Neural-network predictions

Compound; Theory; Unrelaxed work of separation [J/m²]
1L MoTe2 on a RuAl(110) electrode; ML-r2SCAN+rVV10; 1.53
1L MoS2 on a Ta(110) electrode; ML-r2SCAN+rVV10; 2.43
1L WSSe (S side down) on an Y(0001) electrode; ML-r2SCAN+rVV10; 2.24
monolayer ZrS3 on Cd(10-10); ML-r2SCAN+rVV10; 0.40
1L ZrSe2 on a Cu3Au(111) electrode; ML-r2SCAN+rVV10; 0.89
1L GaTe on a Hf(0001) electrode; ML-r2SCAN+rVV10; 1.83
1L PtSe2 on a TiN(100) electrode; ML-r2SCAN+rVV10; 1.02
1L GaSe on a graphite electrode; ML-r2SCAN+rVV10; 0.28
1L BiOCl on a Nb(110) electrode; ML-r2SCAN+rVV10; 1.04
1L TiS3 on a Cu(111) electrode; ML-r2SCAN+rVV10; 1.35
monolayer α-In2Se3 (tetrahedral In down) on Sb(01-12); ML-r2SCAN+rVV10; 0.28
monolayer TiS3 on Ir(110); ML-r2SCAN+rVV10; 3.06
1L GaTe on a CuZn(110) electrode; ML-r2SCAN+rVV10; 0.44
1L ZrS2 on a NiAl(110) electrode; ML-r2SCAN+rVV10; 0.89
1L WSi2N4 on a Mg(0001) electrode; ML-r2SCAN+rVV10; 0.21
1L PtS2 on a ZrSiSe electrode; ML-r2SCAN+rVV10; 0.28